Predictions of a model fitted to DFT (not first-principles results):

ML-r2SCAN+rVV10 run on C9H9Br2CuN2 in C2/m finished: hole mass = 10.0 m_e
ML-HSE06 run on DyAg3Te3 in R-3 (remark: 4f levels left out) finished: predicted band gap = 1.67 eV
ML-G0W0 with spin-orbit coupling run on Zn3CdHgS5 in P1 finished: predicted band gap = 2.54 eV
ML-r2SCAN+rVV10 with HSE06 band edges run on Pm-3m ZrRu(110) on Fm-3m SrO(100) (remark: this method failed a lab check) finished: electron barrier = 0.89 eV